Approximate values: calculated results with some random noise added.

Approximate r2SCAN predicts the energy for Ge-site substitution in the third atomic layer of Ge with respect to the main interfacial site for P in place of Ge or Si at the interface of Si0.5Ge0.5 on Ge(001) (1.55×10¹⁴ per cm²) (remark: the alloy is an ordered stand-in) to be 0.19 eV.
Next is substitutional F on the O site complexed with substitutional As on the Si site in α-quartz SiO2 (P3_221), where approximate HSE06 puts the metastable (0/−1) charge transition level below the CBM at -0.2 eV.
If approximate HSE06 is used for S on O's site next to a vacancy of Hf in monoclinic HfO2 (P21/c) (remark: S_O–v_Hf can rearrange into a lower defect), the resulting metastable (−2/−3) charge transition level below the CBM is 1.42 eV.
With the approximate HSE06 functional, the E_b (energy cost of separating the pair) for neutral pair from neutral constituents for substitutional Zn on the Ga site complexed with substitutional C on the N site in wurtzite GaN (P6_3mc) works out to 1.08 eV.
With approximate r2SCAN, the binding energy of the solute-vacancy pair (positive when bound) for Ti-vacancy-assisted migration of Ti-site Cu in hcp Ti is 0.01 eV.
Note on substitutional Be on the Ga site complexed with substitutional B on the Ga site in wurtzite GaN: E_b (energy cost of separating the pair) for neutral pair from neutral constituents with approximate HSE06 is 0.06 eV.
System: P42/mnm ZnSb2O6(100) on P43212 Y2Ge2O7(001); functional: approximate r²SCAN+rVV10 with HSE06 band edges; conduction-band edge of ZnSb2O6 above that of Y2Ge2O7: -2.2 eV.
The approximate HSE06 E_mig for 3D diffusion for Ni migration by the interstitial mechanism in ZnSe (F-43m, zinc-blende, charge 0) is about 0.73 eV.
The approximate r²SCAN+rVV10 with HSE06 band edges result for the conduction-band edge of Sb2Se3 above that of PbS of orthorhombic Sb2Se3(100) deposited on cubic PbS(100) is -0.31 eV.
The entry for SiO2(110) (I-42d) deposited on scheelite-type SrZnF4(101) records the approximate r²SCAN+rVV10 with HSE06 band edges conduction-band edge of SiO2 above that of SrZnF4 as 0.51 eV.
We report the approximate r2SCAN upper limit of the migration energy for three-dimensional diffusion for B_{i} diffusion in hcp Ru as about 1.61 eV.
The approximate HSE06 functional places the E_b (energy cost of separating the pair) for neutral pair from neutral constituents for Nb on W's site next to P on Se's site in 2H-WSe2 (P63/mmc) at about -0.1 eV.
The entry for P_{i} diffusion in orthorhombic Si2N2O (q=-1) records the approximate r2SCAN upper limit of the migration energy for three-dimensional diffusion as about 3.52 eV.
The approximate r2SCAN prediction for the migration energy for two-dimensional diffusion in the (0 0 1) plane of Cl migration by the interstitial mechanism in BN (P63/mmc, hexagonal, charge +1) (remark: The lowest form's or the saddle's largest moves, in the smaller cell and then in HSE06, add up to over 0.8 Å, so HSE06's value is less sure) is 0.69 eV.
